ThSiPO2N3 [P21/c] | ML-DFT-r2SCAN | ion-clamped dielectric constant: 4.58
SrY12Ni6 [Im-3] | ML-DFT-r2SCAN | ΔE_f: -0.18 eV atom⁻¹
Ba4Ta2O9 [P321], (30-32) surface | ML-DFT-r2SCAN | surface energy σ: 0.77 J/m^2
SrMg4Pt (001) [Pmma] | ML-DFT-r2SCAN | surface energy σ: 0.66 J/m^2